Task: estimate the ML model of a dielectric-dependent hybrid + spin-orbit coupling result for the β-Al$_{x}$In$_{1-x}$GaO$_{3}$ (x = 0.75)/β-Al$_{1.5}$In$_{0.25}$Ga$_{0.25}$O$_{3}$ interface (substrate: β-Al$_{1.5}$Ga$_{0.5}$O$_{3}$(−201)) (remark: this method failed a lab check).
Answer: conduction band offset ΔE$_{c}$ (positive if lower in β-Al$_{0.75}$In$_{0.25}$GaO$_{3}$) 0.52 eV

Q: What does an ML model of a dielectric-dependent hybrid + spin-orbit coupling give for the KNbO$_{3}$/BiInO$_{3}$ interface (substrate: NdScO$_{3}$(001)) (remark: this method failed a lab check)?
A: The conduction band offset ΔE$_{c}$ (positive if lower in KNbO$_{3}$) is 1.28 eV.

Q: What does an ML model of a dielectric-dependent hybrid + spin-orbit coupling give for the β-(In$_{x}$Ga$_{1-x}$)$_{2}$O$_{3}$ (x = 0.125)/β-Al$_{0.75}$In$_{0.5}$Ga$_{0.75}$O$_{3}$ interface (substrate: β-Al$_{0.5}$Ga$_{1.5}$O$_{3}$(010)) (remark: this method failed a lab check)?
A: The conduction band offset ΔE$_{c}$ (positive if lower in β-In$_{0.25}$Ga$_{1.75}$O$_{3}$) is 0.17 eV.

Task: estimate the ML model of a dielectric-dependent hybrid + spin-orbit coupling result for the β-(Al$_{x}$Ga$_{1-x}$)$_{2}$O$_{3}$ (x = 0.75)/β-AlIn$_{x}$Ga$_{1-x}$O$_{3}$ (x = 0.25) interface (substrate: β-AlGaO$_{3}$(001)) (remark: this method failed a lab check).
Answer: conduction band offset ΔE$_{c}$ (positive if lower in β-Al$_{1.5}$Ga$_{0.5}$O$_{3}$) -0.87 eV

Task: estimate the ML model of a dielectric-dependent hybrid + spin-orbit coupling result for the NaTaO$_{3}$/YScO$_{3}$ interface (substrate: LaGaO$_{3}$(001)) (remark: this method failed a lab check).
Answer: conduction band offset ΔE$_{c}$ (positive if lower in NaTaO$_{3}$) 2.72 eV

Q: What does an ML model of a dielectric-dependent hybrid + spin-orbit coupling give for the AgNbO$_{3}$/LaScO$_{3}$ interface (substrate: BaHf$_{0.25}$Ti$_{0.75}$O$_{3}$(001)) (remark: this method failed a lab check)?
A: The conduction band offset ΔE$_{c}$ (positive if lower in AgNbO$_{3}$) is 3.14 eV.

Q: What does an ML model of a dielectric-dependent hybrid + spin-orbit coupling give for the β-(Al$_{x}$Ga$_{1-x}$)$_{2}$O$_{3}$ (x = 0.125)/β-Al$_{0.25}$In$_{0.5}$Ga$_{1.25}$O$_{3}$ interface (substrate: β-Al$_{1.5}$In$_{0.5}$O$_{3}$(−201)) (remark: this method failed a lab check)?
A: The conduction band offset ΔE$_{c}$ (positive if lower in β-Al$_{0.25}$Ga$_{1.75}$O$_{3}$) is -0.17 eV.

Task: estimate the ML model of a dielectric-dependent hybrid + spin-orbit coupling result for the KTa$_{x}$Nb$_{1-x}$O$_{3}$ (x = 0.75)/PbSnO$_{3}$ interface (substrate: K$_{0.5}$Ag$_{0.5}$TaO$_{3}$(001)) (remark: this method failed a lab check).
Answer: conduction band offset ΔE$_{c}$ (positive if lower in KTa$_{0.75}$Nb$_{0.25}$O$_{3}$) 0.26 eV

Q: What does an ML model of a dielectric-dependent hybrid + spin-orbit coupling give for the PbTiO$_{3}$/KTa$_{x}$Nb$_{1-x}$O$_{3}$ (x = 0.75) interface (substrate: Ba$_{0.5}$Sr$_{0.5}$TiO$_{3}$(001)) (remark: this method failed a lab check)?
A: The conduction band offset ΔE$_{c}$ (positive if lower in PbTiO$_{3}$) is -0.07 eV.

Task: estimate the ML model of a dielectric-dependent hybrid + spin-orbit coupling result for the K$_{x}$Na$_{1-x}$TaO$_{3}$ (x = 0.5)/SrHf$_{x}$Sn$_{1-x}$O$_{3}$ (x = 0.5) interface (substrate: KNbO$_{3}$(001)) (remark: this method failed a lab check).
Answer: conduction band offset ΔE$_{c}$ (positive if lower in K$_{0.5}$Na$_{0.5}$TaO$_{3}$) 2.63 eV

Task: estimate the ML model of a dielectric-dependent hybrid + spin-orbit coupling result for the β-Al$_{1.25}$In$_{0.5}$Ga$_{0.25}$O$_{3}$/β-(Al$_{x}$Ga$_{1-x}$)$_{2}$O$_{3}$ (x = 0.375) interface (substrate: β-Al$_{0.5}$Ga$_{1.5}$O$_{3}$(001)) (remark: this method failed a lab check).
Answer: conduction band offset ΔE$_{c}$ (positive if lower in β-Al$_{1.25}$In$_{0.5}$Ga$_{0.25}$O$_{3}$) 0.24 eV

Task: estimate the ML model of a dielectric-dependent hybrid + spin-orbit coupling result for the AgNbO$_{3}$/LaGaO$_{3}$ interface (substrate: LaGaO$_{3}$(001)) (remark: this method failed a lab check).
Answer: conduction band offset ΔE$_{c}$ (positive if lower in AgNbO$_{3}$) 2.66 eV

Q: What does an ML model of a dielectric-dependent hybrid + spin-orbit coupling give for KTaO3/AgSbO3 on PbTiO3(001) (remark: this method failed a lab check)?
A: The conduction band offset ΔE$_{c}$ (positive if lower in KTaO$_{3}$) is -2.11 eV.

Q: What does an ML model of a dielectric-dependent hybrid + spin-orbit coupling give for the PbHfO$_{3}$/KNbO$_{3}$ interface (substrate: SrHf$_{0.5}$Ge$_{0.5}$O$_{3}$(001)) (remark: this method failed a lab check)?
A: The conduction band offset ΔE$_{c}$ (positive if lower in PbHfO$_{3}$) is -1.22 eV.

Q: What does an ML model of a dielectric-dependent hybrid + spin-orbit coupling give for the β-AlGaO$_{3}$/β-Al$_{x}$In$_{1-x}$GaO$_{3}$ (x = 0.75) interface (substrate: β-Al$_{0.75}$Ga$_{1.25}$O$_{3}$(001)) (remark: this method failed a lab check)?
A: The conduction band offset ΔE$_{c}$ (positive if lower in β-AlGaO$_{3}$) is -0.55 eV.

Q: What does an ML model of a dielectric-dependent hybrid + spin-orbit coupling give for the Sr$_{x}$Ca$_{1-x}$HfO$_{3}$ (x = 0.5)/AgNbO$_{3}$ interface (substrate: LSAT(001)) (remark: this method failed a lab check)?
A: The conduction band offset ΔE$_{c}$ (positive if lower in Sr$_{0.5}$Ca$_{0.5}$HfO$_{3}$) is -3.08 eV.